Estimates, from a fitted model

Columns: ML-estimated band gap [eV]; ML-estimated melting temperature [kelvin]; ML-estimated total thermal conductivity [W m⁻¹ K⁻¹]; ML-estimated bulk modulus [gigapascals]; ML-estimated Young modulus [GPa]
Na2Zn(SnO3)2 | 3.53 1501 3.53 110 129
Cd2Ba2ZnTe5 | 1.70 1247 0.53 34 44.1
CsNdSe2 | 2.95 1668 1.60 36 53
Ba3BiS3F3 | 1.92 1411 1.01 47 65
KCeS3 | 2.24 1259 1.65 39 48.2
RbSbO(OH)4 | 4.55 773 1.33 31 44.4
RbSm1.8Sb0.2AgS4 | 2.03 1458 0.95 50 63
SrIr4Al2Ge4 | 0.39 1738 3.23 160 172